ML estimates for known or invented materials (not simulated directly)

Crystal, Space group, System, Theory, Result
Na2As2Si, #69, -, ML-r2SCAN+rVV10, mean lattice thermal conductivity with one isotope of each element at 300 K by the Boltzmann equation in r2SCAN 1.03 W/(m K)
Mg2GaPN4, #31, 300 K, ML-r2SCAN, isotopically pure lattice thermal conductivity 48 W/(m K)
SrZnMnSe3, #63, 300 K, ML-r2SCAN, isotopically pure lattice thermal conductivity 1.12 W/(m K)
Ba3AgSbO6, R-3c, at 300 K, ML-r2SCAN, isotopically pure lattice thermal conductivity 1.99 W/(m K)
Zr2MoO7, #127, 300 K, ML-r2SCAN+rVV10, isotopically pure lattice thermal conductivity 3.11 W/(m K)
ScInS3, #36, -, ML-r2SCAN+rVV10, mean lattice thermal conductivity with one isotope of each element at 300 K by the Boltzmann equation in r2SCAN 5.3 W/(m K)
BeZn2SnP2Te2, #115, -, ML-r2SCAN+rVV10, mean lattice thermal conductivity with one isotope of each element at 300 K by the Boltzmann equation in r2SCAN 24.9 W/(m K)
IrPSe, P213, temperature: 300, ML-r2SCAN+rVV10, mean lattice thermal conductivity with one isotope of each element at 300 K by the Boltzmann equation in r2SCAN 45 W/(m K)